1. amorphous Al–In–Se (18 at.% Al, 5 at.% In and 77 at.% Se): ML-r2SCAN+rVV10 (remark: a learned potential made the glass) gravimetric density 4.21 g/cm³